Surrogate-model predictions

compound, method, work per unit area to separate the interface into two free surfaces [J/m²]
orthorhombic SrZrO3(010)/tetragonal Cu2CdSnS4(001) stack, estimated r2SCAN+rVV10, 0.89